Properties predicted by machine learning (not calculations).

1. Ca4GaNb3O12 (space group Im-3m): ML-r²SCAN predicted band gap 0.00 eV
2. Ir2O3 (space group C2/m): ML-r²SCAN clamped-ion permittivity ε_∞ computed with the r2SCAN functional 11.9
3. YLaSb2Se6 (space group P21/c): ML-HSEsol predicted band gap 1.41 eV
4. Al4NiErGe2 (space group R-3m), Ge vacancy diffusion, path: the easiest: ML-r²SCAN on a learned potential's paths migration energy 1.98 eV